These calculated values have been blurred a little, so none is exact

* AlN (aluminum nitride) in P6₃mc, no. 186, zirconium diffusing interstitially, wurtzite, 2+ charge state: approximate r2SCAN migration energy for two-dimensional diffusion in the (0 0 1) plane 2.26 eV
* BAs in F-43m, no. 216, phosphorus diffusing interstitially, zinc-blende, 1+ charge state: approximate HSE06 migration barrier in all three dimensions 1.7 eV